ML-r²SCAN, quasi-harmonic to first order predicts that Ca2PbCeO6 in P-1 has an αV/3 at 300 K (r2SCAN) of 9 10⁻⁶/K.
ML-DFT (r2SCAN) predicts that In₇Ge₂ in P2₁2₁2₁, No. 19 has a direction-averaged coefficient of linear thermal expansion (CLTE) at 300 K of 20 10⁻⁶/K.
ML-DFT (r2SCAN) gives CaC₂O₅ in P1̄, No. 2 a direction-averaged coefficient of linear thermal expansion (CLTE) at 300 K of 15 10⁻⁶/K.
ML-r²SCAN, quasi-harmonic to first order gives ScZr3Ir2 in Pmc21 an αV/3 at 300 K (r2SCAN) of 8 10⁻⁶/K.
ML-r²SCAN, quasi-harmonic to first order gives C₁₆H₁₃N₃O in Pc, No. 7 an αV/3 at 300 K (r2SCAN) of 21 10⁻⁶/K.
ML-DFT (r2SCAN) gives Ta3W in Immm a direction-averaged coefficient of linear thermal expansion (CLTE) at 300 K of 6 10⁻⁶/K.
ML-DFT (r2SCAN) gives CrO2 in P42/mnm a direction-averaged coefficient of linear thermal expansion (CLTE) at 300 K of 6 10⁻⁶/K.
ML-r²SCAN, quasi-harmonic to first order predicts that YNb₄As₆ in P2₁/c, No. 14 has an αV/3 at 300 K (r2SCAN) of 9 10⁻⁶/K.